Surrogate-model predictions

At the ML-estimated HSE06 hybrid DFT level, a Sr_Mg-Ti_Mg pair in MgO shows a binding energy (isolated defects minus complex) for Sr_Mg⁰ + Ti_Mg⁰ ⇌ (Sr_Mg-Ti_Mg)⁰ of 0.13 eV.

According to ML-estimated HSE06 hybrid DFT, an As_O-F_O pair in sinoite (Si2N2O) has a binding energy (isolated defects minus complex) for As_O¹⁻ + F_O¹⁻ ⇌ (As_O-F_O)²⁻ of -0.01 eV.

At the estimated HSE06 hybrid DFT level, Al on Hf's site next to Sn on Hf's site in HfSiO4 (space group I41/amd) shows a binding energy (isolated defects minus complex) for neutral pair from neutral constituents of 0.07 eV.

At the estimated HSE06 hybrid DFT level, a Ni_Al-Sb_Al pair in AlN shows a binding energy (isolated defects minus complex) for Ni_Al²⁻ + Sb_Al⁰ ⇌ (Ni_Al-Sb_Al)²⁻ of 0.61 eV.

At the ML-predicted HSE06 hybrid DFT level, a V_O-K_i pair in alpha-quartz SiO2 (space group P3_221) shows a binding energy (isolated defects minus complex) for V_O⁰ + K_i¹⁻ ⇌ (V_O-K_i)¹⁻ of 0.87 eV.

At the ML-estimated HSE06 hybrid DFT level, a Ga_In-V_Ga pair in InGaZnO4 (space group P2/m) (an ordered alloy) shows a binding energy (isolated defects minus complex) for Ga_In⁰ + V_Ga³⁻ ⇌ (Ga_In-V_Ga)³⁻ of -0.01 eV.

At the estimated HSE06 hybrid DFT level, a K_In-Sn_In pair in InP shows a binding energy (isolated defects minus complex) for K_In²⁻ + Sn_In¹⁺ ⇌ (K_In-Sn_In)¹⁻ of 0.65 eV.

At the ML-HSE06 hybrid DFT level, a Br_Ge-Cr_i pair in Ge shows a binding energy (isolated defects minus complex) for Br_Ge⁰ + Cr_i¹⁺ ⇌ (Br_Ge-Cr_i)¹⁺ of 1.21 eV.

According to ML-estimated HSE06 hybrid DFT, a Ta_Al-Fe_i pair in α-Al2O3 has a binding energy (isolated defects minus complex) for neutral pair from neutral constituents of 1.21 eV.

According to surrogate HSE06 hybrid DFT, Ba on La's site next to Ti on La's site in hexagonal La2O3 (space group P-3m1) has a binding energy (isolated defects minus complex) for neutral pair from neutral constituents of 3.62 eV.

According to ML-estimated HSE06 hybrid DFT, a B_Ga-K_Ga pair in monoclinic Ga2O3 has a binding energy (isolated defects minus complex) for B_Ga¹⁺ + K_Ga¹⁺ ⇌ (B_Ga-K_Ga)²⁺ of 1.2 eV.

At the ML-estimated HSE06 hybrid DFT level, a F_O-Mn_i pair in monoclinic HfO2 shows a binding energy (isolated defects minus complex) for F_O⁰ + Mn_i¹⁻ ⇌ (F_O-Mn_i)¹⁻ of 0.71 eV.

According to surrogate HSE06 hybrid DFT, substitutional Se neighboring vanadium in an interstitial position in Si has a binding energy (isolated defects minus complex) for n-type limit, EF = Ec of 1.23 eV.

According to ML-predicted HSE06 hybrid DFT, Cl on C's site next to Mg on C's site in 4H-SiC (space group P63mc) has a binding energy (isolated defects minus complex) for neutral pair from neutral constituents of 3.57 eV.

According to ML-HSE06 hybrid DFT, a Cd_Ga-N_i pair in GaN has a binding energy (isolated defects minus complex) for Cd_Ga¹⁻ + N_i⁰ ⇌ (Cd_Ga-N_i)¹⁻ of 0.18 eV.

At the ML-HSE06 hybrid DFT level, a Ga_Hf-Ti_Zr pair in ordered Hf0.5Zr0.5O2 (space group Pc) (an ordered alloy) shows a binding energy (isolated defects minus complex) for Ga_Hf¹⁺ + Ti_Zr¹⁺ ⇌ (Ga_Hf-Ti_Zr)²⁺ of 0.2 eV.